Estimates, from a fitted model

Table. ML-estimated θ_D [kelvins].
Ag$_{1.2}$Ga$_{1.8}$ | 210
Yb$_{0.72}$Ca$_{0.28}$Pd$_{2}$Al$_{3}$ | 340
CoSbSi$_{2}$ | 430
Ge$_{12}$Ni$_{4}$Sr | 300
CeTi2Rb2 | 120
TeCoAs | 390
PdNi$_{0.1}$Pt$_{0.9}$Si$_{3}$ | 340
Sn$_{4}$Y$_{5}$ | 260
In$_{6}$Ni$_{7}$Sr | 300
Ta$_{2}$V$_{2.8}$Si$_{1.2}$ | 390
CaPd$_{2}$P$_{1.2}$Si$_{0.8}$ | 290
NaSrP | 330
Ag$_{13}$Ba | 200
Nd(Sb3Ni)4 [Im-3, #204] | 260
NaBrO2 | 240
CCdTi$_{3}$ | 490
Sb$_{5}$Y$_{3}$Zr [P6$_{3}$/mcm] | 260
Ti$_{0.92}$Nb$_{0.08}$Se$_{2}$ | 230
LaCoAl4Si2 | 470
Rb$_{6}$S$_{4}$Zn [P6$_{3}$mc] | 180
Ca2PbPd2 | 200
As$_{2}$EuSi$_{2}$ | 290
As$_{3}$S$_{15}$Sn$_{2}$Tl$_{9}$Zr$_{2}$ | 180
Sn$_{2}$Yb | 210